Estimates, from a fitted model

# ML-estimated enthalpy of formation from the elements [eV/atom]; ML-estimated thermal conductivity [W/(m K)]; ML-estimated Debye temperature [kelvin]
WMo7, -0.02 134 441
MoSiCu2Se4, -0.44 2.17 246
SbOF3 [Cmcm], -2.09 2.74 306
Ce3Si, -0.49 4.43 185
AgSmS2 [R-3m], -1.53 1.00 233
HoLuO3, -3.90 3.21 397
HoRhS4, -1.20 4.95 326
NbH3, -0.08 30.3 488
Cu4Ni3 [I4/mmm], 0.00 127 389
Zr5Os3, -0.45 19.7 289
K2PdI4, -1.09 0.88 119
RhPt2, 0.01 83 311
MgF8Cl2O4, -1.35 1.22 228
MgO2, -2.08 14.5 816
Mn2Te3Ir3Au, -0.24 2.10 181
Na8N2O, -0.39 2.58 346